{"compound": "Pb2Mg2Ag3Tl5Rb2Se14(100) surface", "space_group": "C222, orthorhombic", "method": "ML-r2SCAN meta-GGA", "ionization potential (IP) [eV]": 5.3}
{"compound": "I4/mmm In(001) on Fm-3m BaO(100)", "method": "ML-r²SCAN+rVV10", "remark": "this method failed a lab check", "work of interfacial separation [J m⁻²]": 0.7}
{"compound": "CoFe3Ti4", "space_group": "Im-3m, cubic", "method": "ML-r2SCAN meta-GGA", "plasma frequency ωp [eV]": 4.2}
{"compound": "BaxPb1−xZrO3 (x = 0.5)–BaSnO3 heterointerface, (001) orientation, at the in-plane lattice constant of LaAl0.25Sc0.75O3", "method": "an ML model of a dielectric-dependent hybrid + SOC", "remark": "this method failed a lab check", "valence band offset Ev(Ba0.5Pb0.5ZrO3) − Ev(BaSnO3) [eV]": 1.3}
{"compound": "Mg2GeTe3", "space_group": "Imm2, orthorhombic", "system": "neutral magnesium-site vacancy, Mg-rich growth conditions", "method": "ML-r²SCAN+rVV10", "formation energy [eV]": 3.0}
{"compound": "two-layer CaMgP2Se6", "method": "ML-r²SCAN+rVV10", "remark": "this method failed a lab check", "interlayer separation energy [J m⁻²]": 0.22}
{"compound": "TaTe3(121) surface", "space_group": "I-4, tetragonal", "method": "ML-r²SCAN+rVV10", "work function φ [eV]": 4.9}
{"compound": "In2Ba6O9", "space_group": "I4/m, tetragonal", "system": "indium-site vacancy, under the most favorable growth conditions for the defect", "method": "ML-r²SCAN with HSE06 band edges", "remark": "further charges may be stable", "defect formation energy at mid-gap [eV]": 1.8}
{"compound": "amorphous Al81Ta19 oxide", "method": "ML-r²SCAN+rVV10", "remark": "a learned potential made the glass", "density [g/cm³]": 4.6}
{"compound": "GdNa3I3F3", "space_group": "R3, rhombohedral", "method": "ML-HSE06 hybrid DFT", "estimated bandgap energy [eV]": 4.5}
{"compound": "Al2Ba3P4", "space_group": "C2/c, monoclinic", "method": "ML-r²SCAN+rVV10", "rigidity modulus [GPa]": 27}
{"compound": "monolayer PtSe2 on Ti(10-11)", "method": "ML-r²SCAN+rVV10", "unrelaxed work of separation W_sep [J m⁻²]": 5.0}
{"compound": "Gd2OSe2", "space_group": "Pnma", "method": "ML-r2SCAN meta-GGA", "effective hole mass [mₑ]": 0.9}
{"compound": "a-ScYO3/AlGaAs2", "method": "ML-r²SCAN with hybrid band edges", "remark": "a learned potential made the glass; this method failed a lab check", "conduction band offset Ec(ScYO3) − Ec(AlGaAs2) [eV]": 1.3}
{"compound": "IrRb4O5(100) surface", "space_group": "I4, tetragonal", "system": "from the bulk band edges", "method": "ML-HSE06 hybrid DFT", "ionization potential (IP) [eV]": 3.7}
{"compound": "MgSiAsP", "space_group": "I-42d", "system": "Mg vacancy, in the growth that favours it most", "method": "ML-r²SCAN with HSE06 band edges", "remark": "further charges may be stable", "defect formation energy at mid-gap [eV]": 2.2}
{"compound": "Ca8N4Se", "space_group": "F-43m", "system": "(111) surface", "method": "ML-r2SCAN meta-GGA", "ionization potential (IP) [eV]": 2.9}
{"compound": "ZnLu2O4", "space_group": "P-1, triclinic", "method": "ML-HSE06 hybrid DFT", "high-frequency dielectric constant ε∞": 3.6}
{"compound": "(Al2O3)0.724(TiO2)0.276 glass", "method": "ML-r2SCAN meta-GGA", "remark": "a learned potential made the glass", "static relative permittivity": 11}
{"compound": "Cd2MoO10Te2", "space_group": "C2/c, monoclinic", "method": "ML-HSE06 hybrid DFT", "estimated bandgap energy [eV]": 4.0}
{"compound": "OsO2 on a GaAs(001) substrate", "method": "ML-r2SCAN meta-GGA", "interfacial energy γ [J m⁻²]": -1.3}
{"compound": "Y0.49Si0.41Ti0.1O1.233N0.348 glass", "method": "an ML model of a learned potential", "density [g/cm³]": 4.1}
{"compound": "Zn4Se3S", "space_group": "P-43m", "system": "P on S's site", "method": "ML-HSE06 hybrid DFT", "remark": "further charges may be stable", "acceptor ionization energy (0/−1) [eV]": 0.5}
{"compound": "Sb6Bi7O21", "space_group": "R-3, rhombohedral", "method": "ML-r2SCAN meta-GGA", "bulk elastic modulus [GPa]": 55}